Surrogate-model predictions

crystal & symmetry & system & functional & result \\
\hline
wurtzite GaN & P6$_{3}$mc & Zr-H pair (Zr$_{\mathrm{Ga}}$–H$_{\mathrm{i}}$) & surrogate HSE06 & binding energy (neutral pair from neutral constituents, > 0 is attractive) 1.94 eV \\
m-HfO$_{2}$ & - & K-Na pair (K$_{\mathrm{Hf}}$–Na$_{\mathrm{i}}$) & estimated HSE06 & binding energy (K$_{\mathrm{Hf}}$′′′ + Na$_{\mathrm{i}}^{•}$ ⇌ (K$_{\mathrm{Hf}}$–Na$_{\mathrm{i}}$)′′, > 0 is attractive) 1.05 eV \\
4H-SiC & P6$_{3}$mc & Cl-N pair (Cl$_{\mathrm{C}}$–N$_{\mathrm{i}}$) & ML-HSE06 & binding energy (neutral pair from neutral constituents, > 0 is attractive) 2.24 eV \\
alpha-Al$_{2}$O$_{3}$ & R$\bar{3}$c & B-B pair (B$_{\mathrm{Al}}$–B$_{\mathrm{Al}}$) & estimated HSE06 & binding energy (neutral pair from neutral constituents, > 0 is attractive) 0.37 eV \\
diamond cubic Si & Fd-3m & Pd on Si's site next to Pd on Si's site & surrogate HSE06 & binding energy (Pd$_{\mathrm{Si}}$′ + Pd$_{\mathrm{Si}}^{×}$ ⇌ (Pd$_{\mathrm{Si}}$–Pd$_{\mathrm{Si}}$)′, > 0 is attractive) 1.25 eV \\
α-quartz SiO$_{2}$ & - & Be-K pair (Be$_{\mathrm{Si}}$–K$_{\mathrm{i}}$) & estimated HSE06 & binding energy (Be$_{\mathrm{Si}}^{×}$ + K$_{\mathrm{i}}^{•}$ ⇌ (Be$_{\mathrm{Si}}$–K$_{\mathrm{i}}$)$^{•}$, > 0 is attractive) 1.2 eV \\
zinc-blende BN & - & Sc-Co pair (Sc$_{\mathrm{B}}$–Co$_{\mathrm{i}}$) & ML-predicted HSE06 & binding energy (Sc$_{\mathrm{B}}^{×}$ + Co$_{\mathrm{i}}$′ ⇌ (Sc$_{\mathrm{B}}$–Co$_{\mathrm{i}}$)′, > 0 is attractive) 1.12 eV \\